Machine-learning estimates, not calculations

Crystal, Functional, Remark, Work of separation [J/m²]
Fm-3m Pt(111) on I4/mcm Nb5Ge3(110), ML-predicted r²SCAN+rVV10, -, 5.27
Pm-3m MgPd(100) on P63/mmc LiO(10-12), ML-predicted r²SCAN+rVV10, this method failed a lab check: work of separation, 6.21